Estimates, from a fitted model

Table. ML-estimated compression modulus [GPa].
Ba$_{10}$(AsO$_{4}$)$_{6}$(OAg)$_{2}$ | 71
K2Ba(CS3)2 | 16.5
Ir0.6Re0.4 | 370
CsAlZnF$_{6}$ (Fd$\bar{3}$m, no. 227) | 52
GeMo | 197
Na2CuSn (F-43m) | 30.4
MoSeO | 68
KInGe$_{2}$O$_{6}$ (I4$_{1}$/a, no. 88) | 68
Sm4HgTe7 | 52
BaCr$_{2}$Al$_{9}$ (P6/mmm, no. 191) | 76
Bi$_{0.97}$Sb$_{1.03}$Te$_{3}$ | 39.0
Gd$_{3}$AlC | 71
MnH2WN5 | 54
Ta$_{0.35}$W$_{0.65}$B | 335
Sb$_{2}$As$_{3}$S$_{12}$ | 13.8
Rb$_{2}$SiTeBr$_{10}$ | 10.9
GaH$_{6}$N$_{3}$ | 25.2
CsPCS | 13.4
AuAs2 | 100
B$_{0.67}$C$_{0.17}$N$_{0.83}$ | 119
SrAs$_{2}$ | 41.6
NiMg(GeO$_{3}$)$_{2}$ | 152
Tb2Ru2O7 (Fd-3m) | 197
K$_{2}$PtTe$_{2}$ | 27.3
VRuP | 221
CoBrO$_{2}$ (Pmn2$_{1}$, no. 31) | 45.3
VCu$_{2}$ | 147
DyZnMoH$_{3}$O$_{7}$ (P2$_{1}$2$_{1}$2$_{1}$, no. 19) | 61
Mg2.99Y0.01Sb1.87Bi0.13 (P-3m1) | 39.8
V0.68Mo0.32O2 | 197
YNbO$_{3}$ | 175
FeLiSe2 | 32.9